Surrogate-model predictions

Within ML-estimated HSE06, the (V_Hf + Lu_Hf) complex in ordered Hf₀.₅Zr₀.₅O₂ [Pc, no. 7] (ordered mixed crystal) is found to have a binding energy of the complex (Lu_Hf′ + V_Hf′′′′ → (Lu_Hf-V_Hf)′′′′′, energy cost of separating the pair) of -0.48 eV.